ML-r²SCAN+rVV10 predicts that a-NH (atomic ratio N:H = 90:10, 2.310 g/cc) (remark: a learned potential made the glass) has an elastic modulus of 137 GPa.

ML-r2SCAN gives orthorhombic CaSeO₄ [Cmcm] a low-frequency dielectric constant of 6.8.

ML-r²SCAN+rVV10 predicts that MgSe (100) [Fm3̄m] grown on CaP (101̄0) [P6̄2m] (remark: this method failed a lab check) has a separation work of 0.90 J m⁻².

ML-r²SCAN+rVV10 predicts that a-Ge₀.₁Si₀.₁₅Se₀.₅₄S₀.₂₁ (remark: a learned potential made the glass) has an elastic modulus of 11.8 GPa.

an ML model of the study of adsorption in HSE06 (starting from r²SCAN's structures) gives the (0001) facet of trigonal Na₃NdP₂ [P3̄m1] an E_ads of CO (HSE06) of -0.36 eV.

ML-r²SCAN+rVV10 gives KAgBr2 [P4/nmm] (remark: without LO-TO splitting) a highest-frequency Γ mode without LO–TO splitting of 162 cm⁻¹.

ML-RPBE gives the (010) facet of monoclinic Tb₂IrGa₂ [C2/m] a COOH adsorption energy (RPBE) of -1.83 eV.

ML-HSE06 predicts that the (010) facet of orthorhombic ordered Hg₀.₂₅Zn₀.₇₅Te [Pmn2₁] (from the bulk band edges) has a VBM depth below vacuum of 5.44 eV.

ML-r²SCAN+rVV10 predicts that BaZnF₄ (010) [Cmc2₁] grown on Sc₂Si₂O₇ (110) [C2/m] (remark: this method failed a lab check) has a separation work of 0.80 J m⁻².

ML-r²SCAN+rVV10 gives amorphous Ti41La33Ta26 oxide (remark: a learned potential made the glass) a ρ of 6.02 g cm⁻³.

an ML model of the study of adsorption in HSE06+D4 (starting from r²SCAN's structures) gives the (011) facet of triclinic Mn₂₃FeO₃₂ [P1̄] an oxygen adsorption energy E_ads at the HSE06-D4 level of 1.63 eV.

ML-r²SCANh gives cubic Sr₃Al₂Ge₃O₁₂ [Ia3̄d] a high-frequency relative permittivity of 3.25.

ML-r²SCAN with HSE06's shift predicts that amorphous Si68Ba17Al15 oxide (remark: a learned potential made the glass; this method failed a lab check) has a predicted Tauc optical gap of 6.53 eV.

ML-HSE06 predicts that amorphous Se90Sr10 oxide (remark: a learned potential made the glass) has a predicted band gap (tail states included) of 4.20 eV.

ML-r2SCAN predicts that RbHgLaF6 [P312] has a m_h of 15.6 m_0.

ML-r²SCAN+rVV10 gives hexagonal Ba₃Sb₂Bi [P6̄2m] an electron effective mass of 0.221 m_0.

ML-r²SCANh gives monoclinic RbSrSiO₃(OH) [P2₁] a predicted band gap of 5.64 eV.

ML-r²SCAN+rVV10 predicts that Cs3P7 [R3] has a m_h of 9.8 m_0.

ML-r²SCAN+U gives the (100) surface of Mn(SeO3)2 [P21/c] (from the bulk band edges) a VBM depth below vacuum of 8.85 eV.

ML-HSE06 predicts that rhombohedral ordered Cd₀.₅Zn₀.₅S [R32] has a predicted band gap of 2.49 eV.

ML-r2SCAN gives a dilute Zr solute in bcc W a solution energy E_sol (elemental solute reference) of 0.12 eV.

ML-r2SCAN gives the (10-10) surface of InN [P63mc] an E_ads(S) from r2SCAN of -0.63 eV.

ML-r²SCAN with HSE06 band edges gives the MgAu–CdS (0001) interface (remark: this method failed a lab check) a Schottky barrier height for electrons of 0.00 eV.

ML-r²SCAN+rVV10 with HSE06 band edges predicts that S on Sr's site in SrS3 [P-421m] (remark: further charges may be stable) has a charge-state transition level (0/+1) referenced to the VBM of 0.41 eV.

ML-r2SCAN predicts that the (102) surface of TiNbS [P4/nmm] has a surface formation energy of 1.47 J m⁻².

ML-r²SCAN+rVV10 predicts that Ba8AgO2 [C2/c] has a predicted band gap of 0.00 eV.

ML-r²SCAN with HSE06's shift predicts that a-HfLaOxNy (Hf:La = 93:7, O:N = 50:50) (remark: a learned potential made the glass; this method failed a lab check) has a predicted Tauc optical gap of 3.21 eV.

ML-r2SCAN gives monoclinic Au₃P₁₁ [Cm] a m_h of 0.38 m_0.

ML-r2SCAN predicts that Y3Er2W2C7 [Cmce] (remark: 4f levels left out) has a predicted band gap of 0.00 eV.

ML-r²SCAN+U gives rhombohedral MnV₂O₇ [R3̄] a m_h of 8.7 m_0.

ML-r²SCAN+rVV10 with HSE06 band edges predicts that K₂SiF₆ (111) [Fm3̄m] on a FeP₂ (010) [Pnnm] substrate has a valence band offset of K₂SiF₆ with respect to FeP₂ of -3.46 eV.

an ML model of the study of adsorption in HSE06+D4 (starting from r²SCAN's structures) predicts that the (001) facet of tetragonal K₂MgO₄ [I4₁/amd] has an OH adsorption energy (HSE06+D4) of 1.30 eV.